Values estimated by a neural network

ReMg on amorphous ZrO2 by ML-r2SCAN (remark: a learned potential made the glass) → unrelaxed W_sep 2.30 J/m²